Machine-learning estimates, not calculations

| Compound | Symmetry | System | Theory | Remark | Result |
|---|---|---|---|---|---|
| cubic Y2O3 | - | Ca replacing an Y atom paired with Fe replacing an Y atom | ML-estimated HSE06 | - | binding energy of the +2 complex 0.45 eV |
| sinoite (Si2N2O) | - | As_Si-B_Si pair | ML-HSE06 | shallow levels aren't counted | 0/-2 charge-state transition energy above the VBM 4.5 eV |
| wurtzite ZnO | P63mc | nearest-neighbour configuration of the F interstitial and Cu occupying one Zn site | estimated HSE06 | shallow levels aren't counted | E(0/-1) − E_VBM 0.89 eV |
| zircon, ZrSiO4 | - | nearest-neighbor pair of Cd replacing a Si atom and As in place of one Si atom | ML-HSE06 | shallow levels aren't counted | E(+2/+1) − E_VBM 0.27 eV |
| monoclinic HfO2 | - | nearest-neighbor pair of a Te_O substitution and Mg on the Hf site | estimated HSE06 | - | fixed-charge binding energy for Mg_Hf(0) + Te_O(+2) → Mg_Hf–Te_O(+2) 4.32 eV |
| 3C-SiC | - | Bi on C's site next to N on C's site | ML-HSE06 | - | fixed-charge binding energy (q = 0) 0.44 eV |
| zinc-blende GaSb | - | N on Sb's site next to N on Sb's site | estimated HSE06 | - | binding energy (Fermi level at the valence band's top) -0.18 eV |
| AlAs | F-43m | Re_Al–V_Al complex in the -2 charge state, zinc-blende | ML-HSE06 | - | energy barrier for diffusion (excluding formation) 2.39 eV |
| wurtzite AlN | - | magnesium replacing an aluminum atom paired with a potassium atom at an interstitial site | surrogate HSE06 | - | pair binding energy for a Fermi level at the valence band's top 0.38 eV |
| Ge | - | Ti(i) in the 0 charge state, diamond-cubic | ML-predicted HSE06 | - | migration barrier 1.11 eV |
| cubic BAs | F-43m | single F interstitial next to a single Na atom replacing B | estimated HSE06 | - | reaction energy gain for Na_B(0) + F_i(-1) → Na_B–F_i(-1) 1.33 eV |
| tetragonal SrTiO3 | - | one Mo atom in place of a host Sr atom and Lu occupying one Sr site side by side | ML-predicted HSE06 | - | binding energy (positive if they attract) (Fermi level at the host's own trapped hole's level) -0.05 eV |
| zinc-blende ZnTe | - | C on Te's site next to Se on Te's site | surrogate HSE06 | shallow levels aren't counted | depth of the 0/-2 level below the CBM 1.89 eV |
| ZrO2 | - | interstitial Mn [+2], tetragonal | ML-predicted r2SCAN | - | kinetic barrier to long-range diffusion 2.15 eV |
| bulk hexagonal BN | - | one Sn atom in place of a host B atom directly beside Hf occupying one B site | estimated HSE06 | - | reaction energy gain for Hf_B(+1) + Sn_B(+1) → Hf_B–Sn_B(+2) -0.62 eV |
| c-In2O3 | - | nearest-neighbour pair of the H_i defect and Cd occupying one In site | ML-predicted HSE06 | - | binding energy for E_F pinned at the conduction band's bottom 0.73 eV |
| alpha-Al2O3 | R-3c | first-neighbour pair formed by Li at a site normally held by Al and Cl at a site normally held by O | ML-estimated HSE06 | - | pair binding energy (Cl_O(+1) + Li_Al(-1) → Cl_O–Li_Al(0)) 1.65 eV |
| bulk 2H-WSe2 | - | Sb on W's site next to interstitial Na | estimated HSE06 | - | binding energy (attraction positive) for Sb_W(-1) + Na_i(+1) → Sb_W–Na_i(0) 0.4 eV |
| wurtzite BeO | - | nearest-neighbour configuration of the Li interstitial and Ga substituting for Be | ML-estimated HSE06 | shallow levels aren't counted | ε(-2/-4) referenced to the valence band edge 9.56 eV |
| bcc W | - | La_W bound to a nearest-neighbour W vacancy | ML-estimated r2SCAN | - | long-range migration barrier 2.21 eV |
| wurtzite GaN | - | substitutional Na on the Ga site in the first coordination shell of Nb occupying one Ga site | estimated HSE06 | - | binding energy of the pair in charge state 0 2.15 eV |
| alpha-quartz SiO2 | P3221 | nearest-neighbour pair of O at an interstitial site and one Cr atom in an interstitial position | surrogate HSE06 | shallow levels aren't counted | -1/-2 charge-state transition energy above the VBM 7.42 eV |
| HfZrO4 | Pc | Be on Zr's site next to interstitial Be, an ordered alloy | ML-HSE06 | - | equilibrium binding energy at the host's own trapped hole's level 0.84 eV |
| InGaZnO4 | P2/m | extra O atom between lattice sites as a nearest neighbour of As occupying one O site, an ordered alloy | ML-estimated HSE06 | shallow levels aren't counted | position of the +1/-1 level above the VBM 2.49 eV |
| β-Ga2O3 | - | complex of the Ca_Ga substitutional defect and Si on the Ga sublattice at nearest-neighbour separation | estimated HSE06 | shallow levels aren't counted | energy of the +1/0 transition above the valence band top 0.53 eV |
| diamond | - | single Mn interstitial as a nearest neighbour of one P atom in place of a host C atom | ML-HSE06 | - | charge-neutral pair binding energy 2.43 eV |
| zinc-blende InP | - | Na_In-O_P complex | surrogate HSE06 | - | binding energy (positive if they attract) (between neutral defects) 2.42 eV |
| zinc-blende GaAs | - | Ca substituting for Ga and Sn at a site normally held by Ga on neighbouring sites | surrogate HSE06 | - | binding energy (Fermi level at mid-gap) 0.26 eV |
| cassiterite (SnO2) | - | substitutional Ca on the Sn sublattice paired with Ga on the Sn site | surrogate HSE06 | shallow levels aren't counted | transition level above valence band (+1/0) 0.44 eV |
| TiO2 | - | interstitial Ta atoms [+5], anatase | estimated HSE06 | - | migration barrier 2.43 eV |
| cubic Sc2O3 | Ia-3 | Ta_Sc substitution beside substitutional phosphorus on the scandium sublattice | ML-predicted HSE06 | - | energy lowering upon pairing, P_Sc(0) + Ta_Sc(+2) → P_Sc–Ta_Sc(+2) 0.76 eV |
| Si-I | - | Ag on Si's site next to Pt on Si's site | surrogate HSE06 | - | binding energy (positive if they attract) (between neutral defects) 1.54 eV |